Ca4SnBi4 [R3m] was studied in ML-r2SCAN, where its imaginary part of the dielectric constant due to interband transitions at 3 eV equals 14.5.